ML estimates for known or invented materials (not simulated directly).

Calculations on Zn3GaB6PO12 (R3m) with ML-DFT (r2SCAN) yield an electron effective mass m* of 0.55 m0.

Calculations on Rb3Sr3Hg9Sb5Br22 (P21) with ML-r2SCAN+rVV10 yield an electron effective mass m* of 0.87 m0.

With ML-r2SCAN+rVV10, we obtain for BaZrSeS2 (P4/mbm) an electron effective mass m* of 0.277 m0.

Calculations on Ba2IF3 (C2/c) with ML-DFT (r2SCAN) yield an electron effective mass m* of 0.56 m0.